Estimates from a network trained on simulations for materials that may not exist (not simulated directly):

Calculations on Fe and Tb on each other's sites in TbFe4Al8 (I4/mmm) (charge: 0) with ML-r2SCAN yield an antisite pair formation energy (nearby sites) of 3.34 eV.
With ML-r2SCAN, we obtain for a-P0.47Ti0.24Te0.22Nb0.07Ox (remark: a learned potential made the glass) a total dielectric constant (electronic + ionic) of 14.0.
Calculations on C2H6O6Sr (P2_12_12_1) with ML-r2SCAN+rVV10 yield an average electron effective mass of 6.4 mₑ.
With ML-r2SCAN, we obtain for Rh3Ir4 (I4/mmm) a Drude plasma frequency of 8.67 eV.
Calculations on Ba24Ge5MoO36 (P-3) with ML-r2SCAN yield a predicted energy band gap of 0.74 eV.
With ML-r2SCAN+rVV10, we obtain for a-Ta0.63Zr0.37Ox (remark: a learned potential made the glass) a Young modulus of 106 GPa.
Calculations on KAgNpS3 (Cmcm) with ML-r2SCAN+rVV10 yield a direction-averaged coefficient of linear thermal expansion (CLTE) at room temperature of 17.8 ppm/K.
Calculations on Sm3ScO6 (Cmc21) with ML-HSE06 (remark: 4f levels left out) yield a predicted energy band gap of 5.39 eV.
Calculations on amorphous Zr–Nb–Co alloy (77 at.% Zr, 18 at.% Nb and 5 at.% Co) with ML-r2SCAN (remark: a learned potential made the glass) yield a density of 6.90 g/cm^3.
With ML-r2SCAN, we obtain for Hf2Rh3Si (P-3m1) a Drude plasma frequency of 3.31 eV.
With ML-r2SCAN+rVV10, we obtain for the CuBiP2Se6 bilayer (space group No. 148) (remark: this method failed a lab check) a W_sep of 0.271 J/m^2.
With ML-r2SCAN+rVV10 with HSE06 band edges, we obtain for I4/mcm TlSe(110) on Cm ScAl3N4(010) [wurtzite (11-20)] a valence-band edge of TlSe above that of ScAl3N4 of 1.49 eV.